Estimates, from a fitted model

# ML-estimated band gap [eV]
Zn₆Ga₇Ag₃S₁₈ = 3.0
In₀.₉₉AgSn₀.₀₁O₂ [R3̄m] = 2.6
GeSb = 0.63
BaTeCr₂O₉ = 1.8
Ga4SnTe7 = 1.2
Zn0.5Fe0.5S = 1.8
CuGaBr₄ = 3.5
CaOs₀.₄Ir₀.₆O₃ = 0.41
Fe2BAs3O12 = 3.1
Bi₀.₂₅Sb₀.₇₅AsO₃ = 3.2
F₅N = 7.1
Ga₂SnPbS₆ = 2.1
O₅TiY₂ = 4.0
SbSF = 2.4
CuNi0.04In0.96Te2 = 1.0
Rb₉TlSb₄S₁₄ = 2.3
BaY₂Ti₃O₁₀ [C222] = 3.3
Pr₂SiS₅ = 2.8
Li₂MgGe = 0.9
AgSmSiS₄ = 2.9
Pb0.8Mn0.2BrI = 2.6
In₀.₀₂Tl₁.₉₈Se = 0.50
CsTbSe₂ = 2.9
SrYSiH = 0.78